Estimates, from a fitted model

# ML-estimated work function [electron volts]; ML-estimated atomic volume [Å³]; ML-estimated bulk modulus [GPa]
Zn1.4Sn0.6N2, 4.7, 12.6, 140
SrP4, 4.1, 23, 32